Estimated by a model fitted to DFT

{"compound": "corundum (alumina)", "system": "Li_Al–Si_Al complex", "method": "ML-HSE06", "remark": "shallow levels aren't counted", "(−/0) thermodynamic transition level below the conduction band edge [eV]": 6.99}
{"compound": "tetragonal strontium titanate", "space_group": "#140", "system": "Ni_i diffusion, q = +2", "method": "ML-estimated r²SCAN", "migration barrier [eV]": 1.42}